About these data: all values are estimated by a machine-learned model of the named method and are neither calculated nor measured. Some random noise has been added.

The binding energy (positive if they attract) (between neutral defects) that ML-predicted HSE06 hybrid DFT assigns to Zr on Ge's site next to interstitial Ni in diamond-cubic Ge (Fd-3m) is 2.1 eV.
The ML-predicted HSE06 hybrid DFT functional places the pairing energy (> 0 is attractive) for neutral pair from neutral constituents for Sc on Al's site next to interstitial H in zinc-blende AlAs (F-43m) at 0.57 eV.
The entry for substitutional Te at the interface of Si(111) with an overlayer of Ir (remark: an idealized interface) records the ML-predicted r2SCAN meta-GGA interface segregation energy (referenced to the dopant inside the semiconductor, negative if the best interface site attracts it) as -1.90 eV.
According to ML-predicted r2SCAN meta-GGA, the best-site segregation energy for an extra H atom between lattice sites at the buried interface of LaGe-covered Si(111) (remark: an idealized interface) equals about -1.2 eV.
The segregation energy (final minus initial energy as the dopant leaves the semiconductor interior for the best interface site) that ML-predicted r2SCAN meta-GGA assigns to Mo at an interstitial site at the interface that Ge(100) forms with Ca₅Ge₃ (remark: an idealized interface) is -1.1 eV.
If you need the relaxed film-substrate work of separation for Ru(0001) on O-terminated PdCoO₂(0001) (delafossite type) with 2.1e14 atoms/cm² of N trapped beneath the film (remark: not checked against measurements), ML-predicted r2SCAN meta-GGA gives 2.43 J m-2.
Next is an extra Sc atom between lattice sites attached to a single B4V defect in Si, where ML-predicted HSE06 hybrid DFT puts the interstitial detachment energy (cost of moving the added interstitial far from the cluster, all species neutral) at 4.6 eV.
Applied to Bi_Ge–Ni_Ge in α-Ge, ML-predicted HSE06 hybrid DFT gives the binding energy Eb (neutral defects, positive = bound) as 1.45 eV.
Checked the ML-predicted r2SCAN meta-GGA relaxed work of separation (cost per unit area of detaching the film, with the impurity on the more favourable face) for the Nb(110)/HfSi₂(111) (C49 type) stack with S at a dose of 2.6e14 cm^-2 between the layers (remark: not checked against measurements) and got about 2.4 J m-2.
The ML-predicted HSE06 hybrid DFT prediction for the pairing energy (energy cost of separating the pair) for neutral pair from neutral constituents of a pair made of gold incorporated on the germanium sublattice and lithium incorporated on the germanium sublattice in zincblende Si0.5Ge0.5 (ordered alloy structure) is about 0.4 eV.
Estimated relaxed film-substrate work of separation for PtCoO₂(112̄0) (delafossite type) covered first with Ti impurities at 1.0e15 cm⁻² and then with Tl(0001) (remark: not checked against measurements) (ML-predicted r2SCAN meta-GGA): 1.51 J m-2.
When the Au(001)/TaN-terminated Ta₂N(101̄1) (ε-Fe2N type) interface after the addition of S at a dose of 2.1e14 cm^-2 (remark: this method has passed no lab check, and failed one on pairs that react) is treated with ML-predicted r²SCAN+rVV10, the relaxed work of adhesion is about 1.6 J m-2.
For a system consisting of YF₃(111) (β-YF3 type) covered first with 9.2e14 S atoms per square centimetre and then with Au(001) (remark: not checked against measurements), the ML-predicted r2SCAN meta-GGA relaxed separation work (lower of the values for leaving the impurity on the film or on the substrate) is 0.1 J m-2.
Modelling the Rh(111)/Ta-terminated TaN(0001) (tungsten carbide structure) junction incorporating 3.8 atoms/nm² of O (remark: not checked against measurements) with ML-predicted r2SCAN meta-GGA, one finds that the work of separation (relaxed, with the impurity staying on whichever surface gives the lower energy) is 3.9 J m-2.
